In the case of BaZnBr4, the room-temperature ML-estimated formation enthalpy is -1.83 eV/atom. In the case of Bi$_{2}$SeTe, the room-temperature ML-estimated specific electrical resistance is 220 μΩ cm. In the case of Cl$_{5}$Pb$_{2}$Rb, the room-temperature ML-estimated highest optical phonon frequency is 210 cm⁻¹. In the case of MgNa$_{2}$O$_{6}$Si$_{2}$, the room-temperature ML-estimated bulk modulus is 64 GPa. In the case of Rh$_{0.6}$Pb$_{2.4}$, the room-temperature ML-estimated specific electrical resistance is 90 μΩ cm. In the case of Ba$_{2}$Nd$_{0.64}$Mn$_{0.36}$MoO$_{6}$ (Fm$\bar{3}$m), the room-temperature ML-estimated lattice parameter a is 6.93 Å. In the case of In$_{4}$Na$_{10}$O$_{2}$SSn, the room-temperature ML-estimated volume per atom V₀ is 24.2 Å^3. In the case of TiZrOP, the room-temperature ML-estimated Poisson's ratio is 0.26. In the case of MnZr, the room-temperature ML-estimated formation enthalpy is -0.16 eV/atom. In the case of BaGeMnSe$_{4}$, the room-temperature ML-estimated band gap is 1.96 electron volts. In the case of CaF$_{8}$Li$_{2}$Ti, the room-temperature ML-estimated ε_∞ is 2.16. In the case of Al$_{2}$Ho$_{2}$O$_{7}$Sr, the room-temperature ML-estimated shear modulus μ is 112 GPa. In the case of GdNdO$_{3}$, the room-temperature ML-estimated point of fusion is 3235 K. In the case of YZn$_{0.4}$Cu$_{0.6}$AsO, the room-temperature ML-estimated band gap is 1.32 electron volts. In the case of CuAu2S3I, the room-temperature ML-estimated point of fusion is 850 K. In the case of Sr0.8Ca0.2O, the room-temperature ML-estimated modulus of elasticity is 120 gigapascals.